Calculated results with some random noise added

formula, space group, system, theory, remark, result
β-Ga2O3, C2/m, N on O's site next to N on O's site, approximate HSE, -, binding energy (positive if they attract) (N_O(+1) + N_O(+2) → N_O–N_O(+3)) 2.7 eV
quartz (silicon dioxide), P3₂21, B-Cu pair (B_Si–Cuᵢ), approximate HSE, the host may rearrange around B_Si–Cu_i(-2); the host may rearrange around Cu_i(-1), binding energy (positive if they attract) (B_Si(-1) + Cu_i(-1) → B_Si–Cu_i(-2)) -0.16 eV
B4 zinc(II) oxide, -, F-F pair (F_O–F_O), approximate HSE, -, binding energy (positive if they attract) (Fermi level at the valence band's top) -0.17 eV
4H-carborundum, -, Sc-H pair (Sc_Si–Hᵢ), approximate HSE, -, binding energy (positive if they attract) (Sc_Si(-1) + H_i(+1) → Sc_Si–H_i(0)) 1.88 eV
hafnium dioxide, Pca2₁, Sr-Zr pair (Sr_Hf–Zr_Hf), approximate HSE, the host may rearrange around Sr_Hf–Zr_Hf(+2); the host may rearrange around Sr_Hf(+2), binding energy (positive if they attract) (Fermi level at the host's own trapped hole's level) 0.14 eV
c-elemental silicon, -, Al-Pt pair (Al_Si–Pt_Si), approximate HSE, -, binding energy (positive if they attract) (Al_Si(-1) + Pt_Si(+2) → Al_Si–Pt_Si(+1)) 1.28 eV
β-trisilicon tetranitride, -, P-P pair (P_Si–P_Si), approximate HSE, -, binding energy (positive if they attract) (Fermi level at the valence band's top) -0.73 eV
bixbyite In2O3, Ia-3, Hf on In's site next to Mg on In's site, approximate HSE, -, binding energy (positive if they attract) (Hf_In(+1) + Mg_In(0) → Hf_In–Mg_In(+1)) 0.28 eV
baddeleyite (zirconium oxide), -, Ga-Sr pair (Ga_Zr–Sr_Zr), approximate HSE, the host may rearrange around Ga_Zr–Sr_Zr(0); the host may rearrange around Sr_Zr(0), binding energy (positive if they attract) (between neutral defects) 1.58 eV
hafnium zirconate, Pc, "N-Y pair (N_O–Y_Zr), an ordered alloy", approximate HSE, -, binding energy (positive if they attract) (N_O(+3) + Y_Zr(-1) → N_O–Y_Zr(+2)) 0.67 eV
B1 magnesia, -, B-Na pair (B_Mg–Na_Mg), approximate HSE, -, binding energy (positive if they attract) (B_Mg(+1) + Na_Mg(0) → B_Mg–Na_Mg(+1)) 0.86 eV
zinc-blende gallium(III) arsenide, F4̄3m, Mg-O pair (Mg_Ga–O_As), approximate HSE, -, binding energy (positive if they attract) (between neutral defects) 2.38 eV
wurtzite gallium(III) nitride, -, C-F pair (C_Ga–Fᵢ), approximate HSE, C_Ga–F_i can rearrange into a lower defect; F_i can rearrange into a lower defect, binding energy (positive if they attract) (C_Ga(+1) + F_i(-1) → C_Ga–F_i(0)) 1.64 eV
cubic diamond (carbon), -, B-H pair (B_C–Hᵢ), approximate HSE, -, binding energy (positive if they attract) (Fermi level at the valence band's top) 2.62 eV
indium gallium zinc oxide, P2/m, "Ga-Zn pair (Ga_Zn–Zn_Ga), an ordered alloy", approximate HSE, -, binding energy (positive if they attract) (Ga_Zn(+1) + Zn_Ga(-1) → Ga_Zn–Zn_Ga(0)) 0.2 eV
α-Al2O3, R-3c, Hf on Al's site next to Si on Al's site, approximate HSE, -, binding energy (positive if they attract) (Hf_Al(+1) + Si_Al(-1) → Hf_Al–Si_Al(0)) 3.07 eV